Surrogate-model predictions

| Crystal | Space group | Case | Functional | Remark | Result |
|---|---|---|---|---|---|
| 4H-CSi | P6_3mc, hexagonal | (Pd_C + N_C) complex | ML-predicted HSE06 hybrid DFT | shallow levels aren't counted | transition level below conduction band (+2/+1) 2.38 eV |
| wurtzite GaN | P6_3mc, hexagonal | (O_i + Ga_i) complex | estimated HSE06 hybrid DFT | shallow levels aren't counted | transition level above valence band (+3/+1) 1.21 eV |
| monoclinic HfO2 | P2_1/c, monoclinic | (La_Hf + F_O) complex | ML-HSE06 hybrid DFT | - | binding energy (positive if they attract) (F_O(+1) + La_Hf(+1) → F_O–La_Hf(+2)) 0.18 eV |
| zinc-blende SZn | - | interstitial Co diffusion, net charge 0 | ML-predicted r2SCAN meta-GGA | - | migration barrier 0.41 eV |
| m-O2Zr | - | (N_i + Sr_Zr) complex | estimated HSE06 hybrid DFT | - | binding energy (positive if they attract) (Sr_Zr(-2) + N_i(-1) → Sr_Zr–N_i(-3)) 0.04 eV |
| wurtzite BeO | P63mc | Ge on Be's site next to Si on O's site | ML-HSE06 hybrid DFT | shallow levels aren't counted | transition level above valence band (0/-2) 6.74 eV |
| In2O3 | Ia-3 | Ag migration by the interstitial mechanism, bixbyite, charge +2 | estimated HSE06 hybrid DFT | - | migration barrier 0.75 eV |
| rutile O2Sn | - | (Na_i + Zr_Sn) complex | ML-predicted HSE06 hybrid DFT | - | binding energy (positive if they attract) (Zr_Sn(0) + Na_i(+1) → Zr_Sn–Na_i(+1)) 0.13 eV |
| alpha-Al2O3 | R-3c | C on Al's site next to I on O's site | surrogate HSE06 hybrid DFT | - | binding energy (positive if they attract) (Fermi level at the conduction band's bottom) 4.99 eV |
| wurtzite AlN | P63mc | La on Al's site next to Mn on Al's site | estimated HSE06 hybrid DFT | shallow levels aren't counted | transition level below conduction band (0/-1) 3.05 eV |
| rhombohedral AlLaO3 | - | interstitial Ni diffusion, triply positive | ML-predicted r2SCAN meta-GGA | - | migration barrier 2.69 eV |
| HfO4Zr | Pc, monoclinic | (V_Zr + Al_Zr) complex, compositionally ordered alloy | estimated HSE06 hybrid DFT | - | binding energy (positive if they attract) (Fermi level at mid-gap) 0.06 eV |
| zinc-blende GaAs | F-43m | interstitial Cu next to interstitial Fe | surrogate HSE06 hybrid DFT | - | binding energy (positive if they attract) (between neutral defects) 0.32 eV |
| low quartz (O2Si) | - | complex of the vanadium interstitial and Se incorporated on the O sublattice | estimated HSE06 hybrid DFT | shallow levels aren't counted | transition level above valence band (+2/+1) 3.14 eV |
| argutite (GeO2) | - | (Li_i + C_Ge) complex | ML-estimated HSE06 hybrid DFT | - | binding energy (positive if they attract) (Fermi level at the conduction band's bottom) 0.77 eV |
| α-Ge | - | (V_Ge + Cr_Ge) complex | ML-HSE06 hybrid DFT | shallow levels aren't counted | transition level above valence band (0/-1) 0.16 eV |